All values below are estimates from a machine-learned model of what the named method would give, not calculations or measurements. Some random noise has been added.

The ML-estimated r2SCAN data give the solute segregation energy (energy with the dopant at its preferred interface site less that with it in the semiconductor) for the Cu/Si (111) interface with a single Li interstitial (remark: an idealized interface) as -0.4 eV.
ML-estimated HSE06 binding energy of the complex (neutral pair from neutral constituents, isolated defects minus complex) for the complex formed by an interstitial hafnium atom and an interstitial hafnium atom in diamond-cubic Ge: 2.2 eV.
The entry for V-terminated SrVO₃ (001) covered first with 0.67 ML of Cl and then with V (110) (remark: not checked against measurements) records the ML-estimated r2SCAN work of separation (relaxed separated slabs minus the joined interface, per unit area, with the impurity on its preferred side) as 0.21 J m-2.
ML-estimated HSE06 Eb (neutral pair from neutral constituents, > 0 is attractive) for Sb on the Ge site adjacent to Ga on the Ge site in tetragonal GeO₂: about 3.2 eV.
Checked the ML-estimated r2SCAN best-site segregation energy (interface minus semiconductor interior) for the Y₅Ge₃/Si (100) interface with B on the Si sublattice (remark: an idealized interface) and got -0.8 eV.
Entry for a single Si2InV defect in diamond-cubic Ge (Fd3̄m, no. 227): ML-estimated HSE06 total complex binding energy (summed formation energies of the neutral constituents minus that of the neutral cluster) = 1.2 eV.
ML-estimated r2SCAN+rVV10 | W (110) bonded to tetragonal zirconia-structured ZrO₂ (101) with 0.90 ML of N in between (remark: this method failed a lab check: a work of adhesion's change between two substrates) | interfacial work of separation | 1.13 J m-2
